Approximate values: calculated results with some random noise added.

This section concerns P-43m Cu3NbSe4(110) on P-4m2 AlInP2(112) [zincblende (110)], whose ideal work of separation in approximate r2SCAN+rVV10 is 1.2 J/m^2.
For a system consisting of the Zr₃Te(101) (I4̄)/Li₂Se(110) (Fm3̄m) interface (remark: this method failed a lab check: work of separation), the approximate r2SCAN+rVV10 ideal work of separation is 1.03 J/m^2.
We report the approximate r2SCAN+rVV10 ideal work of separation for the A-type sesquioxide-type La₂O₃(0001)–Pb(001) interface (remark: this method failed a lab check: a work of adhesion's change between two substrates) as 0.8 J/m^2.
Method: approximate r2SCAN+rVV10; property: ideal work of separation; structure: Cccm SrGa2Te4(010) on P-3m1 HfSe2(0001); value: 0.2 J/m^2.
This section concerns Fm-3m Cu(100) on P21 HfZrO4(001) [ferroelectric hafnia (100)] (remark: this method failed a lab check: work of separation), whose ideal work of separation in approximate r2SCAN+rVV10 is about 1.1 J/m^2.
Approximate r2SCAN+rVV10 ideal work of separation for Pt(001) on NiGe(011) (MnP structure) (remark: this method failed its lab check): about 3.75 J/m^2.
Estimated ideal work of separation for the KErTe₂(112̄0) (R3̄m)/Cu₂SnS₃(010) (Cc) interface (approximate r2SCAN+rVV10): about 0.01 J/m^2.
The approximate r2SCAN+rVV10 result for the ideal work of separation of the C40-type TaSi₂(0001)–Pb(001) interface is about 1.94 J/m^2.
The ideal work of separation that approximate r2SCAN+rVV10 assigns to the wurtzite-type ZnO(112̄0)–CuAu(101) interface (remark: this method failed a lab check: a work of adhesion's change between two substrates) is 1.0 J/m^2.
For a system consisting of the Fe₃Al₂Si₄(010) (Cmcm)/Co₂Si(001) (Pnma) interface, the approximate r2SCAN+rVV10 ideal work of separation is about 4.6 J/m^2.
Approximate r2SCAN+rVV10 | the NiSi(111) (Pnma)/GeO₂(100) (P4₂/mnm) interface (remark: this method failed a lab check: work of separation) | ideal work of separation | 1.04 J/m^2
The ideal work of separation that approximate r2SCAN+rVV10 assigns to the WTe₂(001) (Pmn2₁)/BaCO₃(001) (Pnma) interface (remark: this method failed a lab check: work of separation) is about 0.5 J/m^2.
If you need the ideal work of separation for the VIr₃(111) (Pm3̄m)/ThIr₅(0001) (P6/mmm) interface, approximate r2SCAN+rVV10 gives about 5.78 J/m^2.
